Neural-network predictions for possibly hypothetical materials

[ML-r²SCAN+rVV10] MgCd4Te5 (P3m1, no. 156): formation energy from the elements = -0.6 eV per atom